formula	theory	remark	unrelaxed W_sep [J/m^2]
crystalline HfZrN2 on an a-ZrO2 substrate	ML-r²SCAN	a learned potential made the glass	2.41
largely disordered Os3Ca on an a-ZrO2 substrate, with 2 O/nm² at the interface	ML-r²SCAN	a learned potential made the glass	3.59